Estimates, from a fitted model

Each compound, then its ML-estimated band gap energy [eV]
Ag1 Cs2 F6 Tb1 | 5.09
Zn0.9Mg0.1F2 | 8.07
Tl0.91In0.9Sn0.09Se2 | 1.61
Ca1.23Sr0.77ZnWO6 | 3.57
InHg4As0.72F5.28 | 2.42
B3 O20 P3 Pd2 Se2 | 2.88
Cu1 O3 Pd1 | 1.06
CuIn0.8Al0.2S2 | 1.70
Ag3 Bi3 Ge1 Se8 | 0.64
Sn0.09TePb0.91 | 0.22
Sr2ZnTe0.94S0.06O6 | 4.20
ZnSe0.94O0.06 | 2.46
In2 Na1 S6 Sb1 | 1.98
CsKLa2Se4 | 3.11
Ba2Cd0.92Mg0.08B6O12 | 4.83
K1 S2 Tl1 | 2.26